Estimates, from a fitted model

# ML-estimated bulk modulus B [GPa]; ML-estimated highest phonon frequency [cm⁻¹]; ML-estimated Debye characteristic temperature [K]
CrSbTe4 = 34.4 222 160
AuSeBr7 = 10.8 265 110
FeBrO = 32.6 611 230
Al8Ag4Bi6O23 = 100 823 350
Y2Te3 (yttrium sesquitelluride) = 39.1 178 210
Au2CoSn6 = 84 179 190
CdLa2Te2O2 = 55 422 220
Ta0.8Mo0.2 = 206 201 280
S3Se2Pd4 = 77 367 240
Pr2Cd15P12 = 65 283 260
Ba2Al6O11 = 101 972 490
As4H4NClO6 = 25.0 2040 270
BaV2 = 39.6 277 170
La2SeNiO6 = 114 764 370
ErAl4 = 79 362 370
Ti0.92Ta0.08 = 106 263 320